Surrogate-model predictions

Compound & Theory & Remark & Ideal work of separation [J m⁻²] \\
\hline
Fm-3m HfN(100) on Fm-3m YP(100) & surrogate r²SCAN+rVV10 & - & 1.3 \\
Fm-3m Rh(100) on P42/mnm SnO2(100) & surrogate r²SCAN+rVV10 & this method failed a lab check: work of separation & 2.1 \\
Fd-3m LuIr2(100) on top of Fd-3m MgIn2S4(100) & surrogate r²SCAN+rVV10 & this method failed a lab check: work of separation & 2.6 \\
I4/mcm W5Si3(110) on top of F-43m AlSb(110) & surrogate r²SCAN+rVV10 & this method failed a lab check: work of separation & 2.3 \\
R-3m PtCoO2(0001) on Pnma NiSi(111) & surrogate r²SCAN+rVV10 & - & 5.8 \\
Fd-3m Ge(111) on top of P-3m1 CaZn2As2(0001) & surrogate r²SCAN+rVV10 & - & 1.3 \\
Pmmn CuTe(001) on Pm-3m ThTe(110) & surrogate r²SCAN+rVV10 & - & 1.1 \\
P4/nmm ZrSiS(001) on top of Fm-3m SrS(100) & surrogate r²SCAN+rVV10 & this method failed a lab check: work of separation & 0.4 \\
Cmcm TaB(111) on top of R-3c Ti2O3(11-20) & surrogate r²SCAN+rVV10 & - & 2.6 \\
I41/amd WB(001) on P63/mmc Tm(10-11) & surrogate r²SCAN+rVV10 & - & 3.8 \\
I4_1/amd ScVO4(100) on top of P3_121 BiPO4(0001) & surrogate r²SCAN+rVV10 & - & 0.9 \\
R-3m CaCN2(01-12) on top of P2_1/m HfSe3(10-1) & surrogate r²SCAN+rVV10 & - & 0.7 \\
Pm-3n V3Ge(100) on top of Fm-3m Li2S(111) & surrogate r²SCAN+rVV10 & this method failed a lab check: work of separation & 1 \\
P4/mmm CuAu(110) on top of P6/mmm CoSn(20-21) & surrogate r²SCAN+rVV10 & - & 2.5 \\
Fm-3m GeTe(110) on I-42d MgGeP2(001) & surrogate r²SCAN+rVV10 & - & 0.9 \\
Fd-3m LuRh2(100) on Fm-3m NdTe(100) & surrogate r²SCAN+rVV10 & - & 2.2 \\